Task: estimate the ML-r²SCAN+rVV10 result for an Au(111) contact to ML ZrSe₂.
Answer: Wad (unrelaxed) 0.65 J m-2

Q: What does ML-DFT-r2SCAN give for Cr₂DySi₂ in No. 139?
A: The electrical resistivity at 300 K is 32.3 μΩ cm.

Task: estimate the ML-DFT-r2SCAN result for GaIn₃Cd₄Sb₄Te₄ in No. 14 (remark: without LO-TO splitting).
Answer: highest phonon wavenumber at q = 0 (without LO–TO splitting) 207 cm⁻¹

Q: What does ML-DFT-r2SCAN give for the (001) surface of Hf3Pd4Zn4 in Immm?
A: The workfunction is 4.22 eV.

Task: estimate the ML-r²SCAN+rVV10 with HSE06 band edges result for Pnma GdAlO3(001) on I-42d CuGaTe2(110) (remark: 4f levels left out).
Answer: valence band offset of GdAlO₃ with respect to CuGaTe₂ -3.27 eV

Task: estimate the ML-DFT-HSE06 result for Si₀.₂₇As₀.₃₈Sb₀.₁₃Te₀.₂₂ glass (remark: a learned potential made the glass).
Answer: predicted Eg (without band tails) 1.54 eV

Q: What does ML-HSE06 + spin-orbit coupling give for the InAs₀.₅₆₂₅P₀.₃₁₂₅Sb₀.₁₂₅–Al₀.₅₆₂₅Ga₀.₄₃₇₅As₀.₃₇₅Sb₀.₆₂₅ heterointerface grown on InAs(001) (remark: this method failed a lab check)?
A: The valence band offset of InAs₀.₅₆₂₅P₀.₃₁₂₅Sb₀.₁₂₅ with respect to Al₀.₅₆₂₅Ga₀.₄₃₇₅As₀.₃₇₅Sb₀.₆₂₅ is -0.21 eV.

Q: What does ML-DFT-HSE06 give for a F-on-O substitution (F_O) in SrSb₂O₆ in No. 162 (remark: further charges may be stable)?
A: The E(-1/0) - E_VBM is 4.21 eV.

Q: What does ML-DFT-r2SCAN give for TaMnSi2 in P2/m?
A: The electrical resistivity at 300 K is 62 μΩ cm.

Task: estimate the ML-r²SCAN+U result for V₂Nb₂MgO₈ in No. 2.
Answer: modulus of rigidity (G) 66 GPa

Q: What does ML-r²SCAN+D3 give for Ge₀.₂₃As₀.₆₂S₀.₁₅ glass (remark: a learned potential made the glass)?
A: The predicted Eg (without band tails) is 1.33 eV.

Q: What does an ML model of the study of a defect (r²SCAN+rVV10, against HSE06's band edges) give for an interstitial Hf atom (Hfᵢ) in MgNa₂SiSe₄ in No. 5 (remark: further charges may be stable)?
A: The defect formation energy (DFE) with EF at the center of the band gap, under defect-favoring growth conditions is 3.43 eV.

Q: What does ML-DFT-r2SCAN give for the (101̄2) surface plane of Al₂ScCON in No. 186 (from the bulk band edges)?
A: The ionization potential (IP) is 4.54 eV.

Task: estimate the ML-r²SCAN+rVV10 result for the (11-20) surface of Sr5Te4Se in R3m.
Answer: ionization potential (IP) 4.76 eV

Task: estimate the ML-r²SCAN+rVV10 result for NdCd(110) on TiTc(110) (remark: this method failed a lab check).
Answer: work per unit area to separate the interface into two free surfaces 3.04 J m-2

Task: estimate the ML-HSE06 + spin-orbit coupling result for Si0.125Ge0.875/Si0.9375Ge0.0625 on Ge(110) (remark: this method failed a lab check).
Answer: conduction band offset of Si₀.₉₃₇₅Ge₀.₀₆₂₅ with respect to Si₀.₁₂₅Ge₀.₈₇₅ -0.42 eV

Q: What does ML-r²SCAN+rVV10 with HSE06 band edges give for a Pd(110) contact to ML α-In₂Se₃ (tetrahedral In down) (remark: this method failed a lab check)?
A: The n-SBH is 0.51 eV.

Task: estimate the ML-DFT-r2SCAN result for the (100) surface of Zn23Si6 in Fm-3m.
Answer: surface formation energy 0.68 J m-2

Q: What does ML-DFT-r2SCAN give for the neutral Mn vacancy (V_Mn) in Ga₂Fe₃Mn₄ in No. 2 (under manganese-rich conditions)?
A: The E_form is 1.06 eV.

Task: estimate the ML model of a dielectric-dependent hybrid + spin-orbit coupling result for the PbHf₀.₅Sn₀.₅O₃–SrZrO₃ heterointerface grown on SrTiO₃(001) (remark: this method failed a lab check).
Answer: conduction band offset of SrZrO₃ with respect to PbHf₀.₅Sn₀.₅O₃ 1.59 eV

Q: What does ML-r²SCAN+rVV10 with HSE06 band edges give for the orthorhombic CaSnO₃(010)/CaF₂(110) interface?
A: The valence band offset of CaSnO₃ with respect to CaF₂ is 2.62 eV.

Task: estimate the ML-r²SCAN on a learned potential's paths result for Ba migration by the interstitial mechanism in Ba5NbN5 in Pbcm (charge: 2, path: the easiest).
Answer: migration energy 0.35 eV

Q: What does ML-HSE06 + spin-orbit coupling give for the InAsP (P fraction 0.5625)–ZnMgTe (Zn fraction 0.875) heterointerface grown on InAs₀.₈₁₂₅Sb₀.₁₈₇₅(001) (remark: this method failed a lab check)?
A: The conduction band offset of Zn₀.₈₇₅Mg₀.₁₂₅Te with respect to InAs₀.₄₃₇₅P₀.₅₆₂₅ is 1.31 eV.

Task: estimate the ML-r²SCAN+rVV10 with HSE06 band edges result for the NiAl(110)/Cu₂ZnGeS₄(110) interface (remark: this method failed a lab check).
Answer: n-SBH 0.64 eV